AlBeFeO5Sr (P2_12_12_1) by ML-HSE06 hybrid DFT => predicted direct band gap 3.90 eV
F12IrLaSb (Cc) by ML-HSE06 hybrid DFT => predicted direct band gap 2.46 eV
MgAl4Sb4S (P2/c) by ML-r²SCAN+rVV10 => predicted direct band gap 1.24 eV
AgC48Fe20Y11 (C2) by ML-r²SCANh => predicted direct band gap 0.99 eV
Ag2SSe3SnZn (Cm) by ML-HSE06+D3 => predicted direct band gap 0.93 eV
Br6Cs2NaY (Fm-3m) by ML-HSE06 hybrid DFT => predicted direct band gap 5.54 eV
B2Ca6F3O12Y3 (I4/mcm) by ML-HSE06 hybrid DFT => predicted direct band gap 6.19 eV
VW2Se4S2 (R3m) by ML-r2SCAN meta-GGA => predicted direct band gap 0.48 eV
SrMgSbF (P4/nmm) by ML-r²SCAN+rVV10 => predicted direct band gap 1.56 eV
H4LiO6Se5 (P-1) by ML-HSE06 hybrid DFT => predicted direct band gap 2.16 eV
BaZnBi2O5 (Pnma) by ML-r2SCAN meta-GGA => predicted direct band gap 2.62 eV
Sr2HgHfS5 (P21) by ML-HSE06 hybrid DFT => predicted direct band gap 2.12 eV
CeK2S4Sr (P-3m1) by ML-r²SCAN+rVV10 => predicted direct band gap 1.44 eV
K2HoNb5O15 (Pbam) by ML-HSE06 hybrid DFT (remark: 4f levels left out) => predicted direct band gap 3.86 eV
Ga14SbTe22Se2 (Cc) by ML-vdW-DF3-opt2 => predicted direct band gap 0.31 eV
PbSe2Sr (R-3m) by ML-r²SCAN+rVV10 => predicted direct band gap 1.91 eV
CaGeS4Sr (P2_1/m) by ML-r²SCAN+rVV10 => predicted direct band gap 2.75 eV
K2SnBr6 (potassium hexabromostannate) (P2_1/c) by ML-r²SCAN+rVV10 => predicted direct band gap 2.16 eV
LiBe3GaC2H2 (P6_3mc) by ML-HSE06 hybrid DFT => predicted direct band gap 3.32 eV
CdI4Sr (R-3m) by ML-HSE06 hybrid DFT => predicted direct band gap 3.50 eV
C15H8FNO2 (P-1) by ML-HSE06 hybrid DFT => predicted direct band gap 2.94 eV
Al4Ga6O15 (C2/m) by ML-HSE06 hybrid DFT => predicted direct band gap 4.96 eV
AlAs3Ga3La3S6 (P2_13) by ML-r²SCAN+rVV10 => predicted direct band gap 1.89 eV
CrO12PrSn2V2 (P4mm) by ML-HSE06 hybrid DFT (remark: 4f levels left out) => predicted direct band gap 2.49 eV
CsCuNd2S4 (Cmcm) by ML-r2SCAN meta-GGA (remark: 4f levels left out) => predicted direct band gap 1.14 eV
BaO3Zn2 (Immm) by ML-r2SCAN meta-GGA => predicted direct band gap 2.61 eV
Sr6AsP3 (R3) by ML-HSE06 hybrid DFT => predicted direct band gap 1.70 eV
Bi2O6Te (P2_1/c) by ML-r²SCAN+U => predicted direct band gap 4.08 eV
C13H10Li3As2NO5 (P-1) by ML-r²SCAN+rVV10 => predicted direct band gap 3.61 eV
O8P2Rb3Sc (C2/m) by ML-r2SCAN meta-GGA => predicted direct band gap 4.89 eV
Br6Fr2Mn (Fm-3m) by ML-HSE06 hybrid DFT => predicted direct band gap 1.30 eV
C6H18B3I6N3Si3 (R3c) by ML-HSE06 hybrid DFT => predicted direct band gap 4.63 eV